Estimates, from a fitted model

# ML-estimated volume per atom [Å³]; ML-estimated formation enthalpy [eV per atom]; ML-estimated incompressibility [gigapascals]
CrPdSi is 14.08 -0.44 142
Sc$_{8}$C$_{3}$O is 16.98 -1.06 101
Dy$_{4}$Mn$_{4}$Si$_{7}$ is 16.70 -0.68 121
C6FeK2LiN6 is 16.57 -0.19 25.4
NiC$_{6}$OB$_{2}$H$_{4}$Cl$_{2}$ is 13.48 -0.38 13.8
C7H5LiO5Sr is 10.28 -0.88 26.4
Cc SbSeF is 22.7 -1.14 25.0
P2$_{1}$/c Na$_{2}$Co$_{3}$H$_{8}$Se$_{4}$O$_{16}$ is 11.18 -1.16 41.2
AlH$_{4}$Si$_{6}$ClO$_{2}$ is 17.10 -0.70 25.5
SmNO4 is 12.50 -1.79 81
Cs$_{0.9}$Tl$_{0.1}$Ta$_{6}$I$_{11}$ is 35.1 -0.63 18.0
Sn14PtBr16 is 32.2 -0.68 20.7
Cd$_{6}$Sb$_{5}$ is 28.9 -0.06 44.7
YAg(GeS$_{3}$)$_{2}$ is 22.2 -0.90 43.6
Cc Ce$_{2}$B$_{5}$H$_{9}$P$_{4}$O$_{15}$ is 11.04 -2.04 42.3
Ag1 N1 Sr2 is 25.3 -0.48 44.2
BaMgGe2N4 is 13.95 -0.75 129
RbPF$_{6}$ is 15.03 -3.00 12.9
C$_{3}$H$_{3}$O$_{3}$Cl$_{2}$Br is 15.12 -0.48 9.0
Ba$_{2}$MgCl$_{6}$ is 26.9 -2.74 33.1
Ag3O10Pr is 14.24 -0.62 52
Ca$_{2}$B$_{5}$H$_{2}$Se$_{10}$Cl is 21.4 -0.66 27.3
Zr$_{0.71}$Cd$_{0.29}$O$_{2}$ is 12.08 -3.16 175
Zn$_{3}$Al$_{2}$O$_{6}$ is 10.76 -2.56 169
Cd$_{0.3}$Mg$_{0.7}$TiS$_{3}$ is 19.82 -1.40 74
ScH3NI3 is 24.3 -0.89 12.9
SrMnPF is 18.63 -2.17 60
K$_{3}$CuV$_{2}$Se$_{12}$ is 27.1 -0.71 20.7
Li$_{2}$Cu$_{5}$Si$_{4}$S$_{14}$ is 19.06 -0.70 54
Ti6NiH16C4N4O14 is 9.77 -1.44 42.4
NaCoBP$_{2}$O$_{11}$ is 12.82 -1.97 38.3
Pnma Y$_{2}$Te$_{3}$CrO$_{12}$ is 12.97 -2.18 92